Machine-learning estimates, not calculations

Crystal & Method & Remark & Work per unit area to separate the interface into two free surfaces [J/m2] \\
\hline
trigonal titanium diselenide (0001)/cubic gallium antimonide (100) interface & ML-r2SCAN+rVV10 & this method failed a lab check: work of separation & 0.42 \\
hexagonal yttrium diboride (11-20)/tetragonal AlInAs2 (001) [zincblende (100)] interface & ML-r2SCAN+rVV10 & this method failed a lab check: work of separation & 2.06 \\
hexagonal Nb5N6 (10-10)/orthorhombic Sr2Sn (100) interface & ML-r2SCAN+rVV10 & this method failed a lab check: work of separation & 2.42 \\
Fm-3m Au(111) on Pnma BaCl2(001) & ML-r2SCAN+rVV10 & this method failed a lab check: work of separation & 0.5 \\
hexagonal molybdenum monocarbide (10-11)/orthorhombic hafnium monosilicide (210) interface & ML-r2SCAN+rVV10 & - & 3.14 \\
F-43m SiC(100) on I4/mmm Rb2CaH4(001) & ML-r2SCAN+rVV10 & - & 2.2 \\
cubic vanadium nitride (100)/B2 HoMg (100) interface & ML-r2SCAN+rVV10 & - & 2.59 \\
cubic Sr3SnO (100)/sulvanite-type copper tantalum telluride (100) interface & ML-r2SCAN+rVV10 & this method failed a lab check: work of separation & 1.21 \\
Pnma Sb2S3(100) on Fm-3m Cs2PbCl6(100) & ML-r2SCAN+rVV10 & - & 0.15 \\
fcc gold (110)/tetragonal tin (110) interface & ML-r2SCAN+rVV10 & - & 2.07 \\
tetragonal zirconia (100)/monoclinic bismuth vanadate (010) interface & ML-r2SCAN+rVV10 & - & 1.43 \\
tetragonal tetrapalladium sulfide (001)/hexagonal NdGa2 (0001) interface & ML-r2SCAN+rVV10 & - & 3.85 \\